Machine-learning estimates for real and hypothetical materials.

1. TiTaGaC in P63mc, neutral vacancy on the C sublattice, C-rich growth conditions: ML-r2SCAN formation enthalpy 3.40 eV
2. Sr2MgS3 in Pnma, (010) surface: ML-r2SCAN VBM depth below vacuum 4.32 eV
3. K2LiAl2Tl3Te6Se8 in P21/c: ML-r²SCAN+rVV10 effective hole mass 1.05 m0
4. RbLaMgTe3 in Cmcm, (011) slab, from the bulk band edges: ML-r²SCAN+rVV10 VBM depth below vacuum 5.23 eV
5. Ba2SnS2Se2 in P21/m, (010) slab, from the bulk band edges: ML-r²SCAN+rVV10 VBM depth below vacuum 5.89 eV
6. amorphous Sn12As19Te69: ML-r²SCAN with HSE06's shift (remark: a learned potential made the glass; this method failed a lab check) predicted optical gap E_opt from Tauc extrapolation 0.41 eV
7. CoPt2Zn in P4/mmm, Pt migration by the interstitial mechanism, path: the easiest: ML-r²SCAN on a learned potential's paths E_m 0.44 eV
8. BaGeO3 in C2/c, substitutional K impurity at the Ba site: ML-DD-RSH-CAM (remark: further charges may be stable) transition level ε(0/1+) measured from the VBM 1.23 eV
9. Co2Ni3B2 in C2/c: ML-r2SCAN shear modulus 90 GPa
10. Mg2Zn3SeS4 in I-4m2, substitutional N impurity at the Se site: ML-HSE06 (remark: further charges may be stable) transition level ε(1−/0) measured from the VBM 0.77 eV
11. TcAu3 in P63/mmc, neutral Tc vacancy, Tc-rich: ML-r2SCAN formation enthalpy 0.11 eV
12. tetragonal zinc fluoride (110) contacted by CsCl-type NdZn(110), lattice match 4: ML-r²SCAN+rVV10 with HSE06 band edges (remark: this method failed a lab check; 4f levels left out) electron injection barrier 0.73 eV
13. Y3(SeO3)4F in P3: ML-r2SCAN conduction-band effective mass 4.3 m0
14. Hf0.91La0.09O1.62N0.22 glass: ML-r2SCAN (remark: a learned potential made the glass) static k value 21.1
15. Mg2V2O7 in P21/c, vanadium antisite on the Mg site, in the growth limit that most favours this defect: ML-r²SCAN with HSE06 band edges (remark: further charges may be stable) formation energy (E_F = E_g/2) -0.20 eV
16. junction between β-Ga2O3 and β-Al0.5In0.5GaO3 on a (001) β-Al0.5Ga1.5O3 substrate: an ML model of a dielectric-dependent hybrid with spin–orbit coupling (remark: this method failed a lab check) band offset VBM(β-Ga2O3) − VBM(β-Al0.5In0.5GaO3) -0.29 eV
17. Eu2As4O9 in P-1: ML-r2SCAN (remark: without LO-TO splitting) highest optical phonon frequency at Γ 828 cm^-1
18. AuGaTe2 in I4/mcm: ML-r²SCAN+rVV10 predicted bandgap 0.05 eV
19. Tl2SeS2 in P2/c: ML-r²SCAN+rVV10 mean κ_lat at 300 K with no phonon–isotope scattering (r2SCAN phonon BTE) 0.42 W m-1 K-1
20. K4ZrS4 in P-1, neutral K vacancy, K-rich: ML-r²SCAN+rVV10 formation enthalpy 3.73 eV
21. Sr3Ca2Cu2As4 in P-3m1, Ca vacancy, in the growth that favours it most: ML-r²SCAN with HSE06 band edges (remark: further charges may be stable) formation energy (E_F = E_g/2) 0.26 eV
22. BaTi2O5 in C2, Ba vacancy hopping, ion charge: 2, path: the easiest: ML-HSE06 on a learned potential's paths E_m 2.83 eV
23. junction between In0.3125Al0.4375Ga0.25As0.8125Sb0.1875 and GaAs0.125Sb0.875 on a (001) InP substrate: ML-HSE06 with spin–orbit coupling (remark: this method failed a lab check) band offset VBM(In0.3125Al0.4375Ga0.25As0.8125Sb0.1875) − VBM(GaAs0.125Sb0.875) -0.77 eV
24. Bi2O2S in I4/mmm: ML-HSE06+D3 predicted bandgap 1.53 eV
25. Y2TiRh4Ge3 in P-4m2: ML-r2SCAN bulk modulus B_0 152 GPa
26. AlSc/hafnium oxide gate stack: ML-r2SCAN (remark: a learned potential made the glass; this method failed a lab check) effective work function (EWF) 3.39 eV
27. BiNb2O7 in Cc: ML-r2SCAN r2SCAN high-frequency relative permittivity 5.92
28. BaNd2PdO5 in P4/mbm: ML-r2SCAN r2SCAN high-frequency relative permittivity 5.14
29. Ti3P-type Ta3Si, (120) slab: ML-r2SCAN E_surf 2.78 J/m^2
30. MgZnSn4Mo3F21 in P21: ML-r²SCAN+U (remark: without LO-TO splitting) highest optical phonon frequency at Γ 563 cm^-1
31. Sc2AgSi5 in R-3m, (11-20) slab: ML-r2SCAN E_surf 1.07 J/m^2
32. BaPbLa2Ga2O8 in P21, (10-1) slab: ML-r2SCAN VBM depth below vacuum 5.30 eV